Machine-learning estimates, not calculations

## P4132 Ta3Al2C(100) on Pmmn Cu3Al(001)
ML-estimated r2SCAN+rVV10 results
work of interfacial separation: 3.37 J/m²

## LaZn5(11-21)/TaB(010) interface
ML-estimated r2SCAN+rVV10 results
work of interfacial separation: 3.58 J/m²

## KErTe2(10-11)/cubic GaN(110) interface
ML-estimated r2SCAN+rVV10 results
work of interfacial separation: 0.65 J/m²

## P63/mmc Mg(0001) on I4/mcm Hf2Si(101)
ML-estimated r2SCAN+rVV10 results
work of interfacial separation: 2 J/m²

## Sr(001) on top of tetragonal zirconia-type ZrO2(001)
ML-estimated r2SCAN+rVV10 results
remark: this method failed a lab check: a work of adhesion's change between two substrates
work of separation (WoS): 1.17 J/m²

## Pbca ZnAs(010) on Fm-3m NaI(110)
ML-estimated r2SCAN+rVV10 results
work of interfacial separation: 0.36 J/m²

## HoHg(100)/AgCuS(010) interface
ML-estimated r2SCAN+rVV10 results
remark: this method failed a lab check: work of separation
work of interfacial separation: 2.96 J/m²

## PtSe2(0001)/SrSi6N8(110) interface
ML-estimated r2SCAN+rVV10 results
remark: this method failed a lab check: work of separation
work of interfacial separation: 0.48 J/m²

## Cs(110)/Ni3N(10-11) interface
ML-estimated r2SCAN+rVV10 results
work of interfacial separation: 1.25 J/m²

## P21/c Co2Al9(101) on Fm-3m HgPo(110)
ML-estimated r2SCAN+rVV10 results
work of interfacial separation: 1.88 J/m²

## HfGe2(021)/cubic La2O3(110) interface
ML-estimated r2SCAN+rVV10 results
remark: this method failed a lab check: work of separation
work of interfacial separation: 1.02 J/m²

## P-3m1 MgCl2(0001) on P-421m BaSe3(100)
ML-estimated r2SCAN+rVV10 results
work of interfacial separation: 0.14 J/m²

## trigonal GeO2(10-10)/ZnSnF6(01-12) interface
ML-estimated r2SCAN+rVV10 results
work of interfacial separation: 1.81 J/m²

## Ba3V2O8(0001)/LaOF(100) interface
ML-estimated r2SCAN+rVV10 results
work of interfacial separation: 0.71 J/m²

## CuAu3(100)/Ba2PdF6(100) interface
ML-estimated r2SCAN+rVV10 results
remark: this method failed a lab check: work of separation
work of interfacial separation: 0.77 J/m²

## Fe(100)/Zr5Al3C(10-10) interface
ML-estimated r2SCAN+rVV10 results
work of interfacial separation: 4.14 J/m²